| Formula | Space group | Method | Direction-averaged linear expansion coefficient αL(300 K) computed with the r2SCAN functional [ppm/K] |
|---|---|---|---|
| AlNbO₃ | Pca2₁, No. 29 | ML-r²SCAN, quasi-harmonic to first order | 2.9 |